Output of a DFT surrogate (not calculations):

Calculations on Au3Nb on amorphous HfO2 with 4.5 O/nm² between them with ML-DFT-r2SCAN (remark: a learned potential made the glass; this method failed a lab check) yield an effective work function (EWF) of 5.22 eV.
With ML-r2SCAN+U, we obtain for NaNi₂AlO₆ (space group P2/m) a hole effective mass of 4.0 m₀.
Calculations on the (0001) face of Na₂RuTeO₆ (space group P3̄1c) (from the bulk band edges) with ML-DFT-r2SCAN yield an ionization potential of 3.49 eV.
Calculations on the (112̄0) face of LiMg₂Ge (space group R3m) with ML-RPBE yield a H adsorption energy (RPBE) of -0.26 eV.
Calculations on I4/mmm TiAl3(112) on I4/mmm Dy2O2Te(103) with ML-r2SCAN+rVV10 with HSE06 band edges (remark: this method failed a lab check; 4f levels left out) yield an n-type SBH of 0.36 eV.
With ML-DFT-r2SCAN, we obtain for crystalline Ru₃Al on top of HfO₂, interfacial oxygen 2 nm⁻² (remark: a learned potential made the glass) an unrelaxed work of adhesion of 2.03 J m-2.
With ML-HSE06 + SOC, we obtain for an In₀.₅₆₂₅Al₀.₄₃₇₅As₀.₈₇₅Sb₀.₁₂₅/GaP₀.₁₂₅As₀.₈₇₅ heterostructure on In₀.₄₃₇₅Ga₀.₅₆₂₅As(001) (remark: this method failed a lab check) a CBO (GaAs₀.₈₇₅P₀.₁₂₅ relative to In₀.₅₆₂₅Al₀.₄₃₇₅As₀.₈₇₅Sb₀.₁₂₅) of -0.09 eV.
With ML-r2SCAN, from the Fermi surface, we obtain for Ti20Re4Pt6Rh3Au (space group Immm) a direction-averaged plasma frequency of 2.47 eV.
With ML-DFT-HSE06, we obtain for S₃SiTe₆ (space group R3̄) a predicted E_gap of 0.93 eV.
Calculations on the (102) face of Hf₂ZrZn (space group P4mm) with ML-DFT-r2SCAN yield a surface energy per unit area of 1.88 J m-2.
With ML-r2SCAN+rVV10 with HSE06 band edges, we obtain for monolayer phosphorene on a Ni (100) electrode (remark: this method failed a lab check) an n-type SBH of 0.52 eV.
Calculations on K2SrDy2SOF6 (space group P63/m) with ML-DFT-r2SCAN yield an effective mass of electrons of 0.78 m₀.
With ML-DFT-HSE06, we obtain for melt-quenched amorphous Si₂₇.₈Sr₈.₃O₆₃.₉ (remark: a learned potential made the glass) a predicted E_g including tail states of 5.41 eV.
Calculations on amorphous cobalt-iron-molybdenum-boron (35 at.% Co, 32 at.% Fe, 19 at.% Mo and 14 at.% B) with ML-DFT-r2SCAN (remark: a learned potential made the glass; the modulus is about 15% above a fully relaxed glass's) yield a Young's modulus (Y) of 172 GPa.
Calculations on In(101) on CaWO4(112) (scheelite structure) with ML-r2SCAN+rVV10 with HSE06 band edges yield an n-type SBH of 1.05 eV.
With ML-DFT-r2SCAN, we obtain for La₅CoAg₂ (space group Pbam) a shear modulus μ of 12.2 GPa.